Surrogate-model predictions

* α-quartz GeO2 (P3121), Mg on Ge's site next to S on O's site: surrogate hybrid DFT (HSE06) (remark: shallow levels aren't counted) transition level above valence band (+3/+2) 1.02 eV
* β-Si3N4 (P63/m), C on N's site next to C on Si's site: ML-estimated hybrid DFT (HSE06) (remark: shallow levels aren't counted) transition level above valence band (+1/0) 1.88 eV
* 4H-SiC, complex of a manganese-for-silicon substitution and an oxygen-for-carbon substitution: ML-predicted hybrid DFT (HSE06) (remark: shallow levels aren't counted) transition level above valence band (+1/0) 2.48 eV
* ordered Hf0.5Zr0.5O2 (Pc), complex of a chromium interstitial defect and a hydrogen interstitial defect, alloy in an ordered configuration: ML-hybrid DFT (HSE06) (remark: shallow levels aren't counted) transition level above valence band (+5/+4) 1.16 eV
* ferroelectric orthorhombic HfO2, complex of a nitrogen-for-oxygen substitution and a hafnium vacancy: ML-hybrid DFT (HSE06) (remark: shallow levels aren't counted) transition level above valence band (-1/-3) 2.95 eV
* rhombohedral LaAlO3 (R-3c), I on O's site next to Sb on Al's site: surrogate hybrid DFT (HSE06) (remark: shallow levels aren't counted) transition level above valence band (+5/+3) 0.22 eV
* monoclinic ZrO2, complex of a chlorine-for-oxygen substitution and a nitrogen interstitial defect: surrogate hybrid DFT (HSE06) (remark: shallow levels aren't counted) transition level above valence band (-1/-2) 4.95 eV
* GaN, complex of a germanium-for-gallium substitution and a tungsten-for-gallium substitution: ML-predicted hybrid DFT (HSE06) (remark: shallow levels aren't counted) transition level above valence band (+4/+3) 0.71 eV
* Si, complex of a substitutional gold atom and a nitrogen interstitial defect: ML-estimated hybrid DFT (HSE06) (remark: shallow levels aren't counted) transition level above valence band (+1/0) 0.13 eV
* α-quartz SiO2, complex of a phosphorus-for-oxygen substitution and a nitrogen interstitial defect: ML-hybrid DFT (HSE06) (remark: shallow levels aren't counted) transition level above valence band (+2/+1) 2.09 eV
* CdTe, complex of a fluorine-for-tellurium substitution and a tin-for-cadmium substitution: estimated hybrid DFT (HSE06) (remark: shallow levels aren't counted) transition level above valence band (+1/-1) 1.44 eV
* ZnO, complex of a silver-for-zinc substitution and an iron interstitial defect: ML-hybrid DFT (HSE06) (remark: shallow levels aren't counted) transition level above valence band (+1/0) 1.94 eV
* cubic diamond (C), complex of a substitutional silicon atom and a substitutional zinc atom: ML-estimated hybrid DFT (HSE06) (remark: shallow levels aren't counted) transition level above valence band (-1/-2) 4.33 eV
* rutile TiO2 (P42/mnm), complex of a gallium-for-titanium substitution and a zirconium-for-titanium substitution: ML-estimated hybrid DFT (HSE06) (remark: shallow levels aren't counted) transition level above valence band (+1/0) 0.3 eV
* rutile SnO2 (P42/mnm), F on O's site next to Si on Sn's site: ML-predicted hybrid DFT (HSE06) (remark: shallow levels aren't counted) transition level above valence band (+2/+1) 0.11 eV
* AlN, complex of an arsenic-for-nitrogen substitution and a phosphorus-for-nitrogen substitution: ML-predicted hybrid DFT (HSE06) (remark: shallow levels aren't counted) transition level above valence band (+1/0) 1.8 eV
* cubic Y2O3, complex of a lithium-for-yttrium substitution and a silicon-for-yttrium substitution: ML-predicted hybrid DFT (HSE06) (remark: shallow levels aren't counted) transition level above valence band (0/-1) 1.4 eV
* zircon-type ZrSiO4, complex of an aluminum-for-silicon substitution and a calcium-for-zirconium substitution: ML-estimated hybrid DFT (HSE06) (remark: shallow levels aren't counted) transition level above valence band (-1/-2) 1.38 eV
* Ge, complex of a substitutional cobalt atom and a fluorine interstitial defect: surrogate hybrid DFT (HSE06) (remark: shallow levels aren't counted) transition level above valence band (+1/-1) 0.14 eV
* MgO, complex of a fluorine-for-oxygen substitution and a niobium-for-magnesium substitution: ML-hybrid DFT (HSE06) (remark: shallow levels aren't counted) transition level above valence band (+4/+3) 2.01 eV
* alpha-Al2O3 (R-3c), Zn on Al's site next to interstitial K: estimated hybrid DFT (HSE06) (remark: shallow levels aren't counted) transition level above valence band (0/-2) 7.83 eV
* 2H-WS2 (P63/mmc), complex of a scandium-for-tungsten substitution and a silicon-for-tungsten substitution: ML-estimated hybrid DFT (HSE06) (remark: shallow levels aren't counted) transition level above valence band (-2/-3) 1.22 eV
* HfSiO4 (I41/amd), Al on Hf's site next to La on Si's site: surrogate hybrid DFT (HSE06) (remark: shallow levels aren't counted) transition level above valence band (+2/+1) 0.28 eV
* zinc-blende ZnS, complex of a silicon-for-zinc substitution and a zirconium-for-zinc substitution: ML-predicted hybrid DFT (HSE06) (remark: shallow levels aren't counted) transition level above valence band (+4/+2) 1.35 eV